{"compound": "ordered InSb0.5P0.5", "space_group": "#122", "system": "single P ↔ Sb site swap, charge: 0", "method": "ML-r2SCAN+rVV10", "energy to exchange two nearby atoms [eV]": -0.01}
{"compound": "LiZnGe3N5", "space_group": "#4", "system": "single Zn ↔ Ge site swap, charge: 0", "method": "ML-r2SCAN", "energy to exchange two nearby atoms [eV]": 1.49}
{"compound": "Ti2MoIn", "space_group": "Fm-3m", "system": "Ti and Mo on each other's sites, charge: 0", "method": "ML-r2SCAN", "energy to exchange two nearby atoms [eV]": 0.07}
{"compound": "Hf5MoBi2", "space_group": "I4/mmm", "system": "Mo and Hf on each other's sites, charge: 0", "method": "ML-r2SCAN", "energy to exchange two nearby atoms [eV]": 0.28}
{"compound": "MgRh2Si2", "space_group": "I4/mmm", "system": "Rh and Si on each other's sites, charge: 0", "method": "ML-r2SCAN", "energy to exchange two nearby atoms [eV]": 2.91}
{"compound": "AuHfSi", "space_group": "#62", "system": "single Hf ↔ Si site swap, charge: 0", "method": "ML-r2SCAN", "energy to exchange two nearby atoms [eV]": 3.11}
{"compound": "yttrium orthotantalate (YTaO4)", "space_group": "#15", "system": "single Y ↔ Ta site swap, charge: 0", "method": "ML-r2SCAN", "energy to exchange two nearby atoms [eV]": 2.42}
{"compound": "Mo5Al22", "space_group": "#43", "system": "single Al ↔ Mo site swap, charge: 0", "method": "ML-r2SCAN", "energy to exchange two nearby atoms [eV]": 1.75}
{"compound": "TlNaS", "space_group": "#62", "system": "single Na ↔ Tl site swap, charge: 0", "method": "ML-r2SCAN+rVV10", "energy to exchange two nearby atoms [eV]": 0.40}
{"compound": "FeGaSi", "space_group": "#47", "system": "single Fe ↔ Ga site swap, charge: 0", "method": "ML-r2SCAN", "energy to exchange two nearby atoms [eV]": 2.20}
{"compound": "Zr2NbPt", "space_group": "#123", "system": "single Nb ↔ Zr site swap, charge: 0", "method": "ML-r2SCAN", "energy to exchange two nearby atoms [eV]": 0.44}
{"compound": "NiSn3", "space_group": "#221", "system": "single Sn ↔ Ni site swap, charge: 0", "method": "ML-r2SCAN", "energy to exchange two nearby atoms [eV]": 1.73}
{"compound": "ScRh2B", "space_group": "#180", "system": "single B ↔ Rh site swap, charge: 0", "method": "ML-r2SCAN", "energy to exchange two nearby atoms [eV]": 3.19}
{"compound": "SnCrMn2", "space_group": "C2/m", "system": "Sn and Cr on each other's sites, charge: 0", "method": "ML-r2SCAN+U", "energy to exchange two nearby atoms [eV]": 0.81}
{"compound": "Hf6Hg4Pd", "space_group": "Cmcm", "system": "Pd and Hf on each other's sites, charge: 0", "method": "ML-r2SCAN", "energy to exchange two nearby atoms [eV]": 1.29}
{"compound": "lanthanum scandium oxide (LaScO3)", "space_group": "#62", "system": "single Sc ↔ La site swap, charge: 0", "method": "ML-r2SCAN", "energy to exchange two nearby atoms [eV]": 3.34}